formula & theory & remark & interfacial work of separation [J/m²] \\
\hline
tantalum tetratelluride (110)/tungsten ditelluride (001) interface, coincidence cell 2 & ML-r²SCAN+rVV10 & this method failed a lab check & 0.3 \\